Rough figures, taken from calculations and perturbed at random.

Checked the approximate r²SCAN+rVV10 with HSE06 band edges barrier height for electrons going from the substrate to the film for SrMg2As2 (0001) on top of In4Te3 (100) and got about 0.55 eV.
With the approximate r²SCAN+rVV10 with HSE06 band edges functional, the barrier height for holes going from the film to the substrate for AgInS2 (101) on top of Mg2Si (110) works out to -1.09 eV.
Entry for the Ga-Cu pair (Ga_Si–Cu_i) in α-quartz O2Si (#154): approximate PBE0 ε(1+/0) − E_v = about 3.50 eV.
The entry for the Ca-F pair (Ca_Ga–F_O) in monoclinic Ga2O3 records the approximate r2SCAN lowest total energy found for defects 4.4 Å apart minus that of the nearest pair in the 0 charge state as 0.69 eV.
For Au (111) on a TiSi (210) substrate, the approximate r²SCAN+rVV10 reversible work per unit area to separate the interface into two free surfaces is about 1.83 J m⁻².
This section concerns an Al (110) contact to 1L-PtSe2, whose ideal work of separation (unrelaxed) in approximate r²SCAN+rVV10 is about 0.5 J m⁻².
According to approximate HSE06, the metastable E_c − ε(0/1−) for the P-vacancy pair (P_Si–Va_Zr) in tetragonal O4SiZr (#141) (remark: P_Si–v_Zr can rearrange into a lower defect) equals 5.0 eV.
Entry for the Be–vacancy pair moving on the Zn sublattice in wurtzite OZn (doubly negative): approximate HSE06 highest saddle-point energy for solute jumps = 2.0 eV.
Note on Co migration by the interstitial mechanism in GaP (F-43m, zinc-blende, charge 0, unpaired electrons: 1) (remark: The search reached its limit of time before it had tried every likely hop, so a lower path is likelier than usual): migration barrier for 3D diffusion with approximate HSE06 is about 0.19 eV.
If you need the barrier height for holes going from the bottom layer to the top layer for a vertical W0.25Mo0.75Te2/WTeSe heterostructure of monolayers (remark: this method failed a lab check: barrier for holes), approximate r²SCAN+rVV10 with HSE06 band edges gives -0.51 eV.
This section concerns Mo on W's site next to O on Se's site in 2H-WSe2 (P63/mmc), whose pair binding energy (positive = bound) for neutral pair from neutral constituents in approximate HSE06 is -0.82 eV.
